Estimated by a model fitted to DFT

We ran ML-r2SCAN+rVV10 on Co₂MnSi (110) with a TbMg (100) overlayer and found that its interface separation energy is 3.1 J/m^2.
We ran ML-r2SCAN+rVV10 on MgF₂ (101) with a SrAg₅ (10-10) overlayer (remark: this method failed a lab check: work of separation) and found that its interface separation energy is 0.9 J/m^2.
When ZrSi₂ (010) with a Ni₃B (011) overlayer is calculated with ML-r2SCAN+rVV10, the interface separation energy is 4.5 J/m^2.
We ran ML-r2SCAN+rVV10 on ErMg (100) with a NiSi (001) overlayer and found that its interface separation energy is 3.6 J/m^2.
When TiN (001) on a MoN-terminated MoN (11−20) (δ-MoN type) substrate is calculated with ML-r2SCAN+rVV10 (remark: this method has passed no lab check, and failed one on pairs that react), the work of interfacial separation per unit area is 3.3 J/m^2.
When hexagonal ZnS (10-10) with a ThNi₂ (10-10) overlayer is calculated with ML-r2SCAN+rVV10 (remark: this method failed a lab check: work of separation), the interface separation energy is 2 J/m^2.
When Ta (110) on a Zr-terminated SrZrO₃ (010) (orthorhombic perovskite type) substrate is calculated with ML-r2SCAN+rVV10 (remark: this method failed a lab check: a work of adhesion's change between two substrates), the work of interfacial separation per unit area is 2 J/m^2.
We ran ML-r2SCAN+rVV10 on RbI (100) with a ZrSe₃ (101) overlayer and found that its interface separation energy is 0.2 J/m^2.
We ran ML-r2SCAN+rVV10 on PtO₂ (010) with a PtSn₂ (111) overlayer (remark: this method failed a lab check: work of separation) and found that its interface separation energy is 2.3 J/m^2.
When Pbcn V2C(010) on Fm-3m Pt(111) is calculated with ML-r2SCAN+rVV10, the interface separation energy is 5.2 J/m^2.
When ZnCr₂O₄ (110) with a Nb₃S₄ (10-10) overlayer is calculated with ML-r2SCAN+rVV10 (remark: this method failed a lab check: work of separation), the interface separation energy is 1.8 J/m^2.
When ZnV₂O₆ (10-1) with a BaTe₂ (100) overlayer is calculated with ML-r2SCAN+rVV10, the interface separation energy is 0.7 J/m^2.
When SrCaGe (001) with a Ru₄Si₃ (001) overlayer is calculated with ML-r2SCAN+rVV10 (remark: this method failed a lab check: work of separation), the interface separation energy is 2 J/m^2.
We ran ML-r2SCAN+rVV10 on LaRu₂ (111) with an YMg (100) overlayer and found that its interface separation energy is 2.5 J/m^2.
We ran ML-r2SCAN+rVV10 on CoGa (110) with a Nb₃Si₂ (100) overlayer and found that its interface separation energy is 3.4 J/m^2.
When I4/mmm Sr3Ti2O7(001) on P-3m1 Sm2O2S(01-11) is calculated with ML-r2SCAN+rVV10, the interface separation energy is 1 J/m^2.
We ran ML-r2SCAN+rVV10 on SrZn₂P₂ (0001) with a LiPd (10-10) overlayer (remark: this method failed a lab check: work of separation) and found that its interface separation energy is 2.1 J/m^2.
We ran ML-r2SCAN+rVV10 on CoAl (100) with a Sc₅Ge₃ (10-10) overlayer and found that its interface separation energy is 4.8 J/m^2.
We ran ML-r2SCAN+rVV10 on Fd-3m YIr2(111) on Fm-3m Cu(111) and found that its interface separation energy is 3.1 J/m^2.
We ran ML-r2SCAN+rVV10 on CuPd (110) on a N-terminated Ti₃AlN (001) (antiperovskite type) substrate (remark: this method has passed no lab check, and failed one on pairs that react) and found that its work of interfacial separation per unit area is 3.2 J/m^2.
We ran ML-r2SCAN+rVV10 on I4/mmm Y2BiO2(001) on P63mc ZnO(11-20) (remark: this method failed a lab check: work of separation) and found that its interface separation energy is 2.5 J/m^2.
When cubic NbN (100) with a Ta₄N₅ (001) overlayer is calculated with ML-r2SCAN+rVV10, the interface separation energy is 2.8 J/m^2.
When Fd-3m PrMg2(111) on Fm-3m TiN(100) is calculated with ML-r2SCAN+rVV10, the interface separation energy is 1.7 J/m^2.
When I41/amd In2S3(001) on I-42m Cu2WS4(001) is calculated with ML-r2SCAN+rVV10, the interface separation energy is 0.3 J/m^2.